Surrogate-model predictions

- Fe (110) (Im-3m) deposited on LaPd3 (111) (Pm-3m): ML-r2SCAN+rVV10 W_sep 2.9 J/m2
- Al (110) (Fm-3m) deposited on BiInO3 (010) (Pna2_1): ML-r2SCAN+rVV10 (remark: this method failed a lab check: work of separation) W_sep 1.83 J/m2
- TiS2 (0001) (P-3m1) deposited on SrAgP (10-12) (P6_3/mmc): ML-r2SCAN+rVV10 W_sep 1.08 J/m2
- Mo3Te4 (10-11) (R-3) deposited on Ir4Si5 (001) (P2_1/m): ML-r2SCAN+rVV10 W_sep 1.13 J/m2
- Fm-3m TbAs(100) on C2/m Ga2O3(100): ML-r2SCAN+rVV10 (remark: this method failed a lab check: work of separation) W_sep 0.66 J/m2
- R-3 Ba2BiSbO6(01-12) on Fdd2 Sr3As4(110): ML-r2SCAN+rVV10 W_sep 1.09 J/m2
- Ca (110) (Fm-3m) deposited on PdCu3 (100) (Pm-3m): ML-r2SCAN+rVV10 W_sep 2.37 J/m2
- Ni (111) (Fm-3m) deposited on ZrC (100) (Fm-3m): ML-r2SCAN+rVV10 W_sep 2.87 J/m2
- Pm-3m NiAl(110) on R-3m RbHoS2(0001): ML-r2SCAN+rVV10 (remark: this method failed a lab check: work of separation) W_sep 0.28 J/m2
- CuMnAs (001) (P4/nmm) deposited on Ba3As2O8 (01-12) (R-3m): ML-r2SCAN+rVV10 (remark: this method failed a lab check: work of separation) W_sep 0.82 J/m2
- Pm-3m ZrRh3(100) on Fm-3m LaTe(100): ML-r2SCAN+rVV10 W_sep 2.83 J/m2
- Sn (101) (I4_1/amd) deposited on CrI3 (0001) (R-3): ML-r2SCAN+rVV10 (remark: this method failed a lab check: work of separation) W_sep 0.41 J/m2
- CuBr (100) (F-43m) deposited on CaO (100) (Fm-3m): ML-r2SCAN+rVV10 W_sep 0.71 J/m2
- Zn2SnO4 (010) (Imma) [spinel (110)] deposited on PtS (101) (P4_2/mmc): ML-r2SCAN+rVV10 W_sep 1.45 J/m2
- Au (100) (Fm-3m) deposited on Zr3Te (110) (I-4): ML-r2SCAN+rVV10 W_sep 4.17 J/m2
- Pm-3m LuMg(110) on Fd-3m NdMg2(110): ML-r2SCAN+rVV10 W_sep 1.99 J/m2
- As2Te3 (201) (C2/m) deposited on Li2Se (110) (Fm-3m): ML-r2SCAN+rVV10 W_sep 0.29 J/m2
- Fm-3m AgBr(100) on Pnma SrHfO3(101): ML-r2SCAN+rVV10 W_sep 1 J/m2
- WN (10-10) (P-6m2) deposited on ZnGa2O4 (110) (Fd-3m): ML-r2SCAN+rVV10 (remark: this method failed a lab check: work of separation) W_sep 1.25 J/m2
- Hf(0001) on Sr2TiO4(001) (K2NiF4 structure): ML-r2SCAN+rVV10 (remark: this method failed a lab check: a work of adhesion's change between two substrates) W_sep 1.67 J/m2
- Cr2AlC (10-10) (P6_3/mmc) deposited on Au (100) (Fm-3m): ML-r2SCAN+rVV10 W_sep 2.02 J/m2
- Ti5Si3 (10-11) (P6_3/mcm) deposited on YGa2 (0001) (P6/mmm): ML-r2SCAN+rVV10 W_sep 2.78 J/m2
- FeAl6 (001) (Cmcm) deposited on CdAs2O6 (10-11) (P-31m): ML-r2SCAN+rVV10 (remark: this method failed a lab check: work of separation) W_sep 3.09 J/m2
- Au (110) (Fm-3m) deposited on V3Ge (110) (Pm-3n): ML-r2SCAN+rVV10 W_sep 4.23 J/m2
- Pd4Se (100) (P-42_1c) deposited on OsSb2 (010) (Pnnm): ML-r2SCAN+rVV10 (remark: this method failed a lab check: work of separation) W_sep 2.66 J/m2
- Cu3Au (111)/NaCl (001): ML-r2SCAN+rVV10 (remark: this method failed a lab check: a work of adhesion's change between two substrates) W_sep 0.44 J/m2
- PrN (100) (Fm-3m) deposited on MgCl2 (0001) (P-3m1): ML-r2SCAN+rVV10 W_sep 0.25 J/m2
- FeCo (110) (Pm-3m) deposited on NaInS2 (10-14) (R-3m): ML-r2SCAN+rVV10 (remark: this method failed a lab check: work of separation) W_sep 1.78 J/m2
- Nb5Ge3 (101) (I4/mcm) deposited on WSe2 (0001) (P6_3/mmc): ML-r2SCAN+rVV10 (remark: this method failed a lab check: work of separation) W_sep 0.88 J/m2
- CaO (100) (Fm-3m) deposited on Ca2PI (10-14) (R-3m): ML-r2SCAN+rVV10 W_sep 0.5 J/m2
- P4/mmm FePd(101) on Cmcm TlI(010): ML-r2SCAN+rVV10 (remark: this method failed a lab check: work of separation) W_sep 0.85 J/m2
- Ti (0001) (P6_3/mmc) deposited on TiSe (10-10) (P6_3/mmc): ML-r2SCAN+rVV10 W_sep 2.74 J/m2